ML-PBEsol+U gives V2La5O12 [C2] an ε_s of 22.8.

ML-DFT (r2SCAN) gives Li2ZnGeSeS3 [Cm] an ε_s of 7.7.

ML-r2SCAN+rVV10 predicts that Ni3V2O8 [Cmce] has an ε_s of 9.6.

ML-DFT (r2SCAN) predicts that bismuth orthotantalate (BiTaO4) [P31m] has an ε_s of 48.0.

ML-DFT (r2SCAN) gives Gd2Ca2O5 [P63/mmc] an ε_s of 18.4.

ML-r2SCAN+U and HSE06 gives Sc11W12MoO48 [P2/m] an ε_s of 25.8.

ML-DFT (r2SCAN) gives CdSrOTe [P63mc] an ε_s of 11.5.

ML-DFT (r2SCAN) gives PdK2C2 [P-3m1] an ε_s of 9.4.

ML-r2SCAN+U and HSE06 gives Ni6Sc2O9 [P-31m] an ε_s of 13.0.

ML-r2SCAN+U and HSE06 predicts that NbZrAlO6 [P42nm] has an ε_s of 35.0.

ML-DFT (r2SCAN) predicts that Na3ReH7 [P42/mnm] has an ε_s of 8.0.

ML-r2SCAN+rVV10 gives Be2HgTe3 [Cc] an ε_s of 11.8.